Provenance: each value below was estimated by a machine-learned model emulating the named method, and none was calculated or measured. Some random noise has been added.

Property: segregation energy per dopant atom; system: the vanadium interstitial at the buried interface of amorphous TiO2-covered Ge(001) (remark: an idealized interface; a learned potential made the glass); estimated r2SCAN value: -4.4 eV.
For one B atom in an interstitial position next to a single Ti interstitial in α-Al2O3, the neutral-pair binding energy (positive when the pair is more stable than its separate neutral parts) expected from estimated HSE06 is 2.1 eV.
Going by estimated HSE06, the total association energy (energy released when the vacancy and all dopants come together, all species neutral) for a dopant-vacancy complex of composition Te3BV in Si (Fd-3m) should be 9.2 eV.
As for the B_i defect and an interstitial B atom in adjacent positions in the polar orthorhombic HfO2 lattice, the binding energy (energy released when two neutral defects form a neutral pair) with estimated HSE06 comes out at about -0.5 eV.
[estimated r2SCAN+rVV10] The relaxed work of separation for AlF3(10-10) (rhombohedral trifluoride structure) covered first with Cr impurities at 5.0e14 cm⁻² and then with Ti(0001) (remark: this method failed a lab check: a work of adhesion's change between two substrates) is 1.4 J/m2.
The value we adopt for the estimated r2SCAN+rVV10 relaxed interfacial work of separation of TiO2-ended cubic perovskite-type BaTiO3(001) coated with Cu(001), with a sheet density of 1.1e15 O atoms per cm² at the boundary (remark: this method failed a lab check: a work of adhesion's change between two substrates) is 0.72 J/m².
If estimated HSE06 is used for a monovacancy with two Ga and two Te substituted in its first shell in Si (Fd-3m) (remark: all defects neutral), the resulting cumulative binding energy is about 8.08 eV.
When Sb(0001) on Sc2O3(110) (bixbyite structure) with 2.00 ML of O where the two meet (remark: this method failed a lab check: a work of adhesion's change between two substrates) is treated with estimated r2SCAN+rVV10, the film-substrate work of separation (including relaxation, with the impurity remaining on the surface where it is more stable) is about 1.1 J/m².
For the work of separation of Mg(0001)/B-ended ScB2(11-21) (aluminium diboride structure) with Zr at a coverage of 0.29 ML between film and substrate (remark: not checked against measurements), estimated r2SCAN yields 1.8 J/m².
For Ta(110) on YOF(0001) (rhombohedral oxyfluoride structure) with 9.7e14 atoms/cm² of Cr trapped beneath the film (remark: this method failed a lab check: a work of adhesion's change between two substrates), the estimated r2SCAN+rVV10 relaxed film-substrate work of separation is 1.0 J/m².
The value we adopt for the estimated r2SCAN best-site segregation energy of a substitutional Bi atom at the interface between NbPtSi (relaxed from COD 1522281) and Ge(001) (remark: an idealized interface) is -1.8 eV.
In the case of the complex formed when an interstitial Zr atom joins a cluster of one Te substituted next to a vacancy in germanium (remark: all defects neutral), the interstitial trapping energy from estimated HSE06 is 2.6 eV.
If you need the dopant segregation energy for the Ga-on-Ge substitution at the PdIn/Ge(001) interface (remark: an idealized interface), estimated r2SCAN gives about -0.2 eV.
Within estimated r2SCAN, the segregation energy (energy change on moving the dopant from inside the semiconductor to its most stable interface site) for one Ru atom in an interstitial position at an interface site in the NiSi (MnP type)/Ge(111) stack (remark: an idealized interface) comes to -2.4 eV.
Note that the estimated HSE06 neutral-interstitial binding energy for the C_i defect added to a vacant site bordered by one B in substitutional positions in germanium is 4.9 eV.
